Estimates for ideal, clean interfaces

surrogate r2SCAN+rVV10 run on TaS₃(10-2) [P2₁/m]/NiSi(001) [Pnma] stack finished: work of separation (WoS) = 1.35 J m-2
surrogate r2SCAN+rVV10 run on Cmcm CaTi2O4(010) on R-3m NaScO2(10-14) (remark: this method failed a lab check: work of separation) finished: work of separation (WoS) = 1.4 J m-2
surrogate r2SCAN+rVV10 run on FeNi₃(111) [Pm-3m]/ZnTe(100) [F-43m] stack (remark: this method failed a lab check: work of separation) finished: work of separation (WoS) = 1.56 J m-2
surrogate r2SCAN+rVV10 run on PdAs₂(111) [Pa-3]/BaMg₂P₂(0001) [P-3m1] stack (remark: this method failed a lab check: work of separation) finished: work of separation (WoS) = 1.7 J m-2